{"formula": "Pd₄Ag₃Co₂", "sg": "C2/m, #12", "xc": "ML-r2SCAN meta-GGA", "LSPR quality factor −ε′/ε″ (λ = 633 nm)": 0.56}
{"formula": "Ba4Co", "sg": "Cmce", "xc": "ML-r²SCAN+rVV10", "LSPR quality factor −ε′/ε″ (λ = 633 nm)": 0.29}
{"formula": "Pm₄HgS₂", "sg": "R-3m, #166", "xc": "ML-r²SCAN+rVV10", "LSPR quality factor −ε′/ε″ (λ = 633 nm)": 0.23}
{"formula": "Ir₂GeP", "sg": "Pmmn, #59", "xc": "ML-r2SCAN meta-GGA", "LSPR quality factor −ε′/ε″ (λ = 633 nm)": 0.03}
{"formula": "ZrAl10Ga5Ru", "sg": "Pm-3m", "xc": "ML-r2SCAN meta-GGA", "LSPR quality factor −ε′/ε″ (λ = 633 nm)": 0.29}
{"formula": "Ge₃MnIn", "sg": "P1, #1", "xc": "ML-r2SCAN meta-GGA", "LSPR quality factor −ε′/ε″ (λ = 633 nm)": 0.06}
{"formula": "ScZrCoNi", "sg": "F-43m, #216", "xc": "ML-r2SCAN meta-GGA", "LSPR quality factor −ε′/ε″ (λ = 633 nm)": 0.02}
{"formula": "LaCoCuGa₂", "sg": "P4/nmm, #129", "xc": "ML-r2SCAN meta-GGA", "LSPR quality factor −ε′/ε″ (λ = 633 nm)": 0.34}
{"formula": "Y₂Ag₃AuGe₄", "sg": "P-4m2, #115", "xc": "ML-r2SCAN meta-GGA", "LSPR quality factor −ε′/ε″ (λ = 633 nm)": 0.14}
{"formula": "ordered Sr₂Mg₁.₅Zn₁.₅Al₄Rh", "sg": "Cmcm, #63", "xc": "ML-r2SCAN meta-GGA", "LSPR quality factor −ε′/ε″ (λ = 633 nm)": 0.26}
{"formula": "MgNiIn", "sg": "Imma, #74", "xc": "ML-r2SCAN meta-GGA", "LSPR quality factor −ε′/ε″ (λ = 633 nm)": 0.18}
{"formula": "SiGePd₃", "sg": "Ibam, #72", "xc": "ML-r2SCAN meta-GGA", "LSPR quality factor −ε′/ε″ (λ = 633 nm)": 0.12}